Approximate values from a learned model for materials that may not exist:

With ML-r2SCAN meta-GGA, we obtain for Ru3Mg on top of a-ZrO2, with 2 O/nm² at the interface (remark: a learned potential made the glass; this method failed a lab check) an effective workfunction Φ_eff of 3.99 eV. With ML-r2SCAN meta-GGA, we obtain for W3Re on top of a-ZrO2 (remark: a learned potential made the glass; this method failed a lab check) an effective workfunction Φ_eff of 4.08 eV. With ML-r2SCAN meta-GGA, we obtain for Cd3Al on top of a-SiO2 (remark: a learned potential made the glass; this method failed a lab check) an effective workfunction Φ_eff of 3.85 eV. With ML-r2SCAN meta-GGA, we obtain for Al3Mo on top of a-ZrO2 (remark: a learned potential made the glass; this method failed a lab check) an effective workfunction Φ_eff of 3.68 eV. Calculations on largely disordered Zr3Cu on top of a-Al2O3, with 2 O/nm² at the interface with ML-r2SCAN meta-GGA (remark: a learned potential made the glass; this method failed a lab check) yield an effective workfunction Φ_eff of 3.66 eV. Calculations on crystalline InY on top of a-HfO2 with ML-r2SCAN meta-GGA (remark: a learned potential made the glass; this method failed a lab check) yield an effective workfunction Φ_eff of 3.37 eV. Calculations on CaIn on top of a-Al2O3 with ML-r2SCAN meta-GGA (remark: a learned potential made the glass; this method failed a lab check) yield an effective workfunction Φ_eff of 3.33 eV. With ML-r2SCAN meta-GGA, we obtain for Tl3Nb on top of a-Al2O3 (remark: a learned potential made the glass; this method failed a lab check) an effective workfunction Φ_eff of 3.85 eV. Calculations on crystalline Nb3CaC4 on top of a-HfO2, with 4.5 O/nm² at the interface with ML-r2SCAN meta-GGA (remark: a learned potential made the glass; this method failed a lab check) yield an effective workfunction Φ_eff of 3.66 eV. With ML-r2SCAN meta-GGA, we obtain for NbMo on top of a-SiO2 (remark: a learned potential made the glass; this method failed a lab check) an effective workfunction Φ_eff of 3.93 eV. Calculations on IrNb on top of a-ZrO2, with 7 O/nm² at the interface with ML-r2SCAN meta-GGA (remark: a learned potential made the glass; this method failed a lab check) yield an effective workfunction Φ_eff of 4.45 eV. Calculations on Tc3Sr on top of a-HfO2 with ML-r2SCAN meta-GGA (remark: a learned potential made the glass; this method failed a lab check) yield an effective workfunction Φ_eff of 3.29 eV.